# Values estimated by a neural network for real and hypothetical materials (not calculations)

We ran ML-DFT-r2SCAN on La4ScNbCd3Pt6 in P-62m and found that its ħω_p is 2.57 eV.